Calculated results with some random noise added

1. zircon-type HfSiO<sub>4</sub>, O vacancy paired with a substitutional La impurity at the Hf site: approximate HSE06 transition level ε(2−/3−) measured from the VBM 7.28 eV
2. GaAs, Ga-on-As antisite defect: approximate HSE06 transition level ε(+/0) measured from the VBM 0.26 eV
3. monoclinic HfO<sub>2</sub> (P2<sub>1</sub>/c), O vacancy paired with the O vacancy: approximate HSE06 transition level ε(2−/3−) measured from the VBM 5.54 eV
4. MgO, Mg vacancy paired with a substitutional Ti impurity at the Mg site: approximate HSE06 transition level ε(2+/+) measured from the VBM -0.11 eV
5. C (Fd-3m), C vacancy paired with a substitutional O atom: approximate HSE06 acceptor ionization energy (0/−) 2.7 eV
6. β-Si<sub>3</sub>N<sub>4</sub>, substitutional O impurity at the N site paired with a substitutional C impurity at the Si site: approximate HSE06 acceptor ionization energy (0/−) 4.22 eV
7. quartz-type GeO<sub>2</sub>, substitutional Al impurity at the Ge site: approximate HSE06 acceptor ionization energy (0/−) 1.15 eV
8. Si, C in an interstitial position paired with a substitutional Zn atom: approximate HSE06 (remark: Zn_Si–C_i(+1) can rearrange into a lower defect; Zn_Si–C_i(+1) has rearranged away from the named sites; the host may rearrange around Zn_Si–C_i(+1); Zn_Si–C_i(0) can rearrange into a lower defect; Zn_Si–C_i(0) has rearranged away from the named sites; the host may rearrange around Zn_Si–C_i(0); Zn_Si–C_i can rearrange into a lower defect) transition level ε(+/0) measured from the VBM 0.72 eV
9. 2H-WS2 (P63/mmc), C on S's site next to N on S's site: approximate HSE06 (remark: C_S–N_S(-2) has its parts in two layers) transition level ε(−/2−) measured from the VBM 0.76 eV
10. GaN, Ga vacancy paired with a substitutional Zn impurity at the Ga site: approximate HSE06 (remark: Zn_Ga–v_Ga can rearrange into a lower defect) transition level ε(2−/3−) measured from the VBM 2.67 eV
11. AlN, N self-interstitial: approximate HSE06 transition level ε(−/3−) measured from the VBM 5.29 eV
12. beta-Ga<sub>2</sub>O<sub>3</sub>, substitutional Zn impurity at the Ga site paired with a substitutional Li impurity at the Ga site: approximate HSE06 (remark: the host may rearrange around Li_Ga–Zn_Ga(+1)) transition level ε(+/0) measured from the VBM 1.35 eV
13. 4H-SiC, substitutional O impurity at the C site paired with a substitutional Al impurity at the Si site: approximate HSE06 acceptor ionization energy (0/−) 3.18 eV
14. zircon-type ZrSiO<sub>4</sub>, Si vacancy paired with the O vacancy: approximate HSE06 (remark: v_O–v_Si(+2) can rearrange into a lower defect; the host may rearrange around v_O–v_Si(+2); the host may rearrange around v_O–v_Si(+1); v_O–v_Si can rearrange into a lower defect) transition level ε(2+/+) measured from the VBM 1.93 eV
15. HfZrO<sub>4</sub> (Pc), substitutional Al impurity at the Zr site paired with a substitutional Al impurity at the Hf site, modeled as an ordered alloy: approximate HSE06 (remark: the host may rearrange around Al_Hf–Al_Zr(0)) transition level ε(0/2−) measured from the VBM 1.28 eV
16. alpha-quartz SiO<sub>2</sub>, Cu in an interstitial position paired with a substitutional Al impurity at the Si site: approximate HSE06 (remark: the host may rearrange around Al_Si–Cu_i(-2)) transition level ε(0/2−) measured from the VBM 6.88 eV